Here we consider Ba<sub>2.85</sub>Sr<sub>0.15</sub>NbFe<sub>3</sub>Si<sub>2</sub>O<sub>14</sub> (space group P321), which has an ML-estimated unit-cell parameter c of 5.50 Å. Worth remembering: K2Re2S5 (R-3c) has an ML-estimated lattice constant c of 9.43 Å. If I recall correctly, CeO0.4F0.6SbS2 [P4/nmm] has an ML-estimated lattice parameter c of 15.65 Å.